Estimates, from a fitted model

Columns: ML-estimated Debye temperature [kelvin]; ML-estimated bulk modulus [GPa]; ML-estimated coefficient of linear thermal expansion [10⁻⁶/K]; ML-estimated volume per atom V₀ [Å³/atom]
NdSi3Cu 420 100 12 17.5
Mg3Sb0.995Bi0.985Pr0.01Te0.01 190 43 21 27
intermetallic MoRh2 460 280 7.7 14.1
K3Ti4Ga6Au3 240 53 18 21
Ag5Ba2O6 (silver barium oxide) 220 74 15 16.6
LaCuSi3 (lanthanum copper silicide) (I4mm) 430 100 12 18.0
Y4Sb6Ir7 250 150 11 19.8
Gd7Mo3 (I-43m) 190 55 13 27
TbHfReO7 (terbium hafnium rhenium oxide) 360 120 5.6 13.5
intermetallic AlDyPt 230 120 11 19.3
K2Ni12N7 (potassium nickel nitride) 380 150 14 11.5
intermetallic Fe0.46Ni0.54 430 180 12 11.5
Eu7Mn2Zn3P8 (europium manganese zinc phosphide) 270 54 14 23
Ge2.85Si0.15C2O 390 61 7.2 16.8
CeGaSi0.8Bi0.2 300 78 14 23
intermetallic LaCuAl3 410 80 14 19.8